{"compound": "GeO2(100) (P42/mnm) on top of Cu2O(111) (Pn-3m)", "method": "ML-r2SCAN+rVV10 with HSE06 band edges", "VBO (GeO2 − Cu2O) [eV]": -2.77}
{"compound": "ScAlO3(001) (Pnma) on top of LiAlSi(110) (F-43m)", "method": "ML-r2SCAN+rVV10 with HSE06 band edges", "VBO (ScAlO3 − LiAlSi) [eV]": -4.20}
{"compound": "Fm-3m KI(100) on Fm-3m Cs2PbCl6(110)", "method": "ML-r2SCAN+rVV10 with HSE06 band edges", "VBO (KI − Cs2PbCl6) [eV]": 1.81}
{"compound": "Pnma SrSnO3(010) on F-43m AlP(100)", "method": "ML-r2SCAN+rVV10 with HSE06 band edges", "VBO (SrSnO3 − AlP) [eV]": -2.04}
{"compound": "GaAs(111)B (F-43m) on top of SnS2(0001) (P-3m1), fit 2", "method": "ML-r2SCAN+rVV10 with HSE06 band edges", "VBO (GaAs − SnS2) [eV]": 1.96}
{"compound": "InSe(0001) (P63/mmc) on top of Ca2Ta2O7(110) (Fd-3m)", "method": "ML-r2SCAN+rVV10 with HSE06 band edges", "VBO (InSe − Ca2Ta2O7) [eV]": 0.11}
{"compound": "BaMg2P2(10-11) (P-3m1) on top of YCuS2(100) (Pnma)", "method": "ML-r2SCAN+rVV10 with HSE06 band edges", "VBO (BaMg2P2 − YCuS2) [eV]": 0.91}
{"compound": "CuInTe2(110) (I-42d) on top of ScAlO3(100) (Pm-3m)", "method": "ML-r2SCAN+rVV10 with HSE06 band edges", "VBO (CuInTe2 − ScAlO3) [eV]": 2.54}
{"compound": "P63/mmc GaS(0001) on P42/nmc ZrO2(001), fit 3", "method": "ML-r2SCAN+rVV10 with HSE06 band edges", "VBO (GaS − ZrO2) [eV]": 2.75}
{"compound": "ZrSe3(001) (P21/m) on top of ZnSnAs2(110) (I-42d)", "method": "ML-r2SCAN+rVV10 with HSE06 band edges", "VBO (ZrSe3 − ZnSnAs2) [eV]": -0.60}
{"compound": "Te(10-10) (P3121) on top of CuInSe2(110) (I-42d)", "method": "ML-r2SCAN+rVV10 with HSE06 band edges", "VBO (Te − CuInSe2) [eV]": 0.44}
{"compound": "BaS3(101) (P-421m) on top of GeSb2Te4(0001) (R-3m)", "method": "ML-r2SCAN+rVV10 with HSE06 band edges", "VBO (BaS3 − GeSb2Te4) [eV]": -0.67}